ML estimates for possibly hypothetical materials.

ML-r2SCAN+rVV10 run on melt-quenched amorphous gallium-germanium-antimony-sulfur (6 at.% Ga, 28 at.% Ge, 7 at.% Sb and 59 at.% S) (remark: a learned potential made the glass) finished: density = 3.40 g/cc
ML-r2SCAN+rVV10 run on Zr(0001) on a TiO2(110) (brookite structure) substrate (remark: this method failed a lab check) finished: work of separation (WoS) = 2.94 J/m²
ML-r2SCAN run on La3AuO6 [P2/m, no. 10] finished: static dielectric constant ε_0 = 18.6
ML-r2SCAN run on K2Cd5O5 [C2/m, no. 12] finished: predicted energy gap = 0.00 eV
ML-r2SCAN run on Sc2SnAuC [P4/mmm, no. 123] finished: modulus of rigidity = 58 GPa
ML-r2SCAN+U and HSE06 run on MnPd2WO8 [R3m, no. 160] finished: static dielectric constant ε_0 = 15.3
ML-r2SCAN+rVV10 with HSE06 band edges run on TaN(10-10) [P-62m] on a cubic spinel ZnAl2S4(100) substrate (remark: this method failed a lab check) finished: n-SBH = 1.03 eV
ML-r2SCAN+rVV10 run on tetragonal Li2CN2(101) on a rhombohedral MoS2(0001) substrate (remark: this method failed a lab check) finished: work of interfacial separation = 0.29 J/m²